Surrogate-model predictions

When VFeSb (110) [F-43m] grown on KMgF3 (100) [Pm-3m] is calculated with surrogate r²SCAN+rVV10, the work of separation per unit area is 0.54 J/m^2.
When Ta2O5 (111) (B-type pentoxide structure) with an Y (0001) overlayer is calculated with surrogate r²SCAN+rVV10 (remark: this method failed a lab check: a work of adhesion's change between two substrates), the interface separation energy is 2.67 J/m^2.
When MnPt (001) [P4/mmm] grown on LaOS (111) [Cmce] is calculated with surrogate r²SCAN+rVV10 (remark: this method failed a lab check: work of separation), the work of separation per unit area is 1.63 J/m^2.
When Fm-3m AcH2(111) on I41/a BaWO4(112) is calculated with surrogate r²SCAN+rVV10 (remark: this method failed a lab check: work of separation), the work of separation per unit area is 0.86 J/m^2.
We ran surrogate r²SCAN+rVV10 on TaRu (111) [P4/mmm] grown on CaCl2 (010) [Pnnm] (remark: this method failed a lab check: work of separation) and found that its work of separation per unit area is 1 J/m^2.
We ran surrogate r²SCAN+rVV10 on Zr5Al3C (10-10) [P6_3/mcm] grown on LaScO3 (100) [Pnma] (remark: this method failed a lab check: work of separation) and found that its work of separation per unit area is 1.81 J/m^2.
We ran surrogate r²SCAN+rVV10 on P6/mmm CoSn(0001) on Fm-3m Rb2S(111) (remark: this method failed a lab check: work of separation) and found that its work of separation per unit area is 0.63 J/m^2.
We ran surrogate r²SCAN+rVV10 on P63/mmc Be(10-11) on P63/mmc Pt2B(10-10) and found that its work of separation per unit area is 3.77 J/m^2.
When CuAu3 (110) [Pm-3m] grown on LaCuOSe (100) [P4/nmm] is calculated with surrogate r²SCAN+rVV10 (remark: this method failed a lab check: work of separation), the work of separation per unit area is 1.29 J/m^2.
When ErMg (100) [Pm-3m] grown on NiMnSb (111) [F-43m] is calculated with surrogate r²SCAN+rVV10, the work of separation per unit area is 2.72 J/m^2.
When Ni5Ge3 (100) [C2] grown on AlInN2 (010) [Pmc2_1] [wurtzite (10-10)] is calculated with surrogate r²SCAN+rVV10 (remark: this method failed a lab check: work of separation), the work of separation per unit area is 2.45 J/m^2.
We ran surrogate r²SCAN+rVV10 on Co (10-11) [P6_3/mmc] grown on MgNb2O6 (100) [Pbcn] (remark: this method failed a lab check: work of separation) and found that its work of separation per unit area is 0.67 J/m^2.
We ran surrogate r²SCAN+rVV10 on PbF4 (001) [I4/mmm] grown on NiO (100) [Fm-3m] and found that its work of separation per unit area is 1.52 J/m^2.
We ran surrogate r²SCAN+rVV10 on Zr (10-11) [P6_3/mmc] grown on Ba3As2O8 (0001) [R-3m] (remark: this method failed a lab check: work of separation) and found that its work of separation per unit area is 0.78 J/m^2.
When I4/mcm Nb5Si3(110) on P213 CoSi(110) is calculated with surrogate r²SCAN+rVV10, the work of separation per unit area is 3.84 J/m^2.
When Ir3Si (001) [I4/mcm] grown on TiIr3 (100) [Pm-3m] is calculated with surrogate r²SCAN+rVV10, the work of separation per unit area is 7.18 J/m^2.